Machine-learning estimates, not calculations

We ran surrogate r²SCAN+rVV10 on a Pd3B(001)/NdAlO3(10-14) stack (remark: this method failed a lab check: work of separation) and found that its ideal work of separation is 1.59 J/m².

We ran surrogate r²SCAN+rVV10 on a Ti8C5(01-12)/LiAlSi(100) stack (remark: this method failed a lab check: work of separation) and found that its ideal work of separation is 3.18 J/m².

When a Cr5B3(112)/Ag2ZnSiS4(010) stack is calculated with surrogate r²SCAN+rVV10 (remark: this method failed a lab check: work of separation), the ideal work of separation is 2.29 J/m².

We ran surrogate r²SCAN+rVV10 on a CoSi(111)/Y3Ge4(001) stack and found that its ideal work of separation is 2.87 J/m².

When Fm-3m LaH2(111) on Fm-3m Mg2Si(111) is calculated with surrogate r²SCAN+rVV10 (remark: this method failed a lab check: work of separation), the ideal work of separation is 0.96 J/m².

When a TaON(100)/CaTiO3(100) stack is calculated with surrogate r²SCAN+rVV10, the ideal work of separation is 1.37 J/m².

When a NbRh3(100)/CoSi2(110) stack is calculated with surrogate r²SCAN+rVV10, the ideal work of separation is 4.53 J/m².

When the Ni(001)/TaN-terminated Ta2N(11−21) interface is calculated with surrogate r²SCAN+rVV10 (remark: this method has passed no lab check, and failed one on pairs that react), the ideal work of separation is 4.82 J/m².

We ran surrogate r²SCAN+rVV10 on Pnnm CuSe2(001) on I4/mmm Sr4As2O(001) (remark: this method failed a lab check: work of separation) and found that its ideal work of separation is 1.26 J/m².

We ran surrogate r²SCAN+rVV10 on an InNbO4(110)/cubic C(110) stack and found that its ideal work of separation is 1.36 J/m².

We ran surrogate r²SCAN+rVV10 on a KTaO3(110)/CsPbCl3(110) stack and found that its ideal work of separation is 0.7 J/m².

When a K2Se3(010)/SrO2(001) stack is calculated with surrogate r²SCAN+rVV10, the ideal work of separation is 0.39 J/m².

We ran surrogate r²SCAN+rVV10 on Y(0001) on Sn-ended Zr2SnC(0001) (211 MAX structure) (remark: this method has passed no lab check, and failed one on pairs that react) and found that its ideal work of separation is 3.03 J/m².

When the Sb(0001)/Mo2C(111) interface is calculated with surrogate r²SCAN+rVV10 (remark: this method has passed no lab check, and failed one on pairs that react), the ideal work of separation is 1.81 J/m².

We ran surrogate r²SCAN+rVV10 on a tetragonal HfO2(001)/InTaO4(010) stack and found that its ideal work of separation is 2.13 J/m².

We ran surrogate r²SCAN+rVV10 on a CaPtO3(010)/CaCrO4(101) stack and found that its ideal work of separation is 2.04 J/m².